glassy Ta0.77Ba0.14Bi0.09O2.2; ML-r2SCAN+rVV10 (remark: a learned potential made the glass); Young's modulus: 76 GPa
Ga0.75Al0.25As/Hg0.1875Zn0.8125S0.5Se0.5 heterostructure grown on AlAs(001); ML-HSE06 + spin-orbit coupling (remark: this method failed a lab check); electron barrier from the first layer into the second: -0.43 eV
ZrC on AlGaN2(0001); ML-r2SCAN; interface energy: 0.29 J/m²
tetragonal intermetallic Ca2Pt3InTi4 (P-4m2, tetragonal); ML-r2SCAN; bulk modulus: 108 GPa
orthorhombic Sc3SbTe2 (Immm, orthorhombic); ML-HSE06; predicted band gap: 0.00 eV
glassy S27Sb33Se31Te9; ML-r2SCAN+rVV10 (remark: a learned potential made the glass); density: 4.77 g/cm³
P-6m2 LiPd(10-10) on R-3m Sb2Te2Se(0001); ML-r2SCAN+rVV10 with HSE06 band edges (remark: this method failed a lab check); electron barrier: -0.13 eV
FeCoSb2 (P-3m1), (10-12) surface; ML-r2SCAN+rVV10; surface energy: 1.28 J/m2
tetragonal intermetallic YTa2Ga2 (I4/mmm, tetragonal); ML-r2SCAN; bulk modulus: 126 GPa
4H-SiC channel with a Sc0.7Ta0.3O1.8 dielectric; ML-r2SCAN with hybrid band edges (remark: a learned potential made the glass; this method failed a lab check); electron barrier: 0.48 eV
Al0.6875Ga0.3125As0.5625P0.4375/GaP0.1875As0.8125 heterostructure grown on GaAs(001); ML-HSE06 + spin-orbit coupling (remark: this method failed a lab check); hole barrier from the first layer into the second: -0.49 eV
rhombohedral AgSr3BiO6 (silver strontium bismuth oxide) (R-3c, rhombohedral); ML-r2SCAN; static permittivity: 15.0
monoclinic Ti2Si2PSe(001) (P2_1/m, monoclinic); ML-r2SCAN; surface energy: 0.35 J/m2
orthorhombic Nb3O7F (Cmmm, orthorhombic); ML-r2SCAN; hole mass: 2.21 m_e
cubic Dy4Ir7Ge6 (dysprosium iridium germanide) (Im-3m, cubic); ML-r2SCAN; phonon-limited resistivity at 300 K: 44.4 μΩ cm
orthorhombic intermetallic Mg10Zn5GaPt6 (Ccce, orthorhombic); ML-r2SCAN; predicted band gap: 0.00 eV
tetragonal CuAlS2 (101)/rhombohedral NaHoS2 (10-14); ML-r2SCAN+rVV10 with HSE06 band edges (remark: 4f levels left out); valence offset (film less substrate): 0.72 eV
orthorhombic InGaGeTe (Pmma, orthorhombic), tellurium vacancy (V_Te) diffusion, path: the easiest; ML-r2SCAN+rVV10 on a learned potential's paths; migration barrier: 1.39 eV
tetragonal intermetallic Y3Zn9InCo2 (I4/m, tetragonal); ML-r2SCAN; energy of formation: -0.27 eV/atom
β-AlGaO3/β-AlGa0.75In0.25O3 heterostructure grown on β-Al1.25Ga0.75O3(001); an ML model of a dielectric-dependent hybrid + spin-orbit coupling (remark: this method failed a lab check); electron barrier from the first layer into the second: -0.49 eV
tetragonal Ce8At3I3Br2O8 (P4mm, tetragonal); ML-r2SCAN; hole mass: 33 m_e
interface between Mo2N and ZnO (000-1); ML-r2SCAN with HSE06 band edges (remark: this method failed a lab check); electron barrier: 0.28 eV
cubic zirconium trialuminide(111) (Pm-3m, cubic); ML-r2SCAN; work function: 4.38 eV
rhombohedral Ba6In5N (barium indium nitride) (R-3c, rhombohedral), paired Ba-on-In and In-on-Ba antisites, charge: 0; ML-r2SCAN; energy to exchange two nearby atoms: 1.93 eV